Estimated by a model fitted to DFT

compound & functional & work of separation [J/m^2] \\
\hline
Ccce AuSn4(001) on I4/mcm Ta2Ni(110) & ML-r2SCAN+rVV10 & 3.32 \\
face-centered cubic aluminum(100) on NiAs-type rhodium monotelluride (10-10) & ML-r2SCAN+rVV10 & 1.59 \\